Surrogate-model predictions

With surrogate r2SCAN+rVV10, we obtain for the NiB (110) (Cmcm)/BaTiO₃ (100) (Amm2) interface (remark: this method failed a lab check: work of separation) a work of separation of 1.7 J/m².
Calculations on the Rb₂O (100) (Fm3̄m)/MoSe₂ (0001) (P6₃/mmc) interface with surrogate r2SCAN+rVV10 yield a work of separation of 0.3 J/m².
With surrogate r2SCAN+rVV10, we obtain for Pm-3m TmAu(110) on Fm-3m Co(111) a work of separation of 3.3 J/m².
Calculations on P4/mmm MnPt(110) on Cmcm SrSn(111) with surrogate r2SCAN+rVV10 yield a work of separation of 2 J/m².
Calculations on Fm-3m K2SiF6(110) on P-4m2 AlGaAs2(100) [zincblende (110)] with surrogate r2SCAN+rVV10 yield a work of separation of 0.5 J/m².
With surrogate r2SCAN+rVV10, we obtain for the SiC (110) (F4̄3m)/BaPbO₃ (121) (Imma) interface a work of separation of 2.6 J/m².
With surrogate r2SCAN+rVV10, we obtain for the Co₂B (101) (I4/mcm)/WS₂ (0001) (P6₃/mmc) interface (remark: this method failed a lab check: work of separation) a work of separation of 0.8 J/m².
With surrogate r2SCAN+rVV10, we obtain for the Ho (101̄0) (P6₃/mmc)/TiRu (100) (Pm3̄m) interface a work of separation of 4.2 J/m².
Calculations on P63/mmc TaS2(0001) on Pnma LaAsTe(001) with surrogate r2SCAN+rVV10 (remark: this method failed a lab check: work of separation) yield a work of separation of 0.8 J/m².
With surrogate r2SCAN+rVV10, we obtain for the LaSb (100) (Fm3̄m)/Fe (100) (Im3̄m) interface a work of separation of 1.8 J/m².
With surrogate r2SCAN+rVV10, we obtain for the Cu (111) (Fm3̄m)/Ni₃S₂ (011̄2) (R32) interface a work of separation of 2.4 J/m².
With surrogate r2SCAN+rVV10, we obtain for the Be (0001)/C49-structured TiSi₂ (111) interface (remark: this method has passed no lab check, and failed one on pairs that react) a work of separation of 2.1 J/m².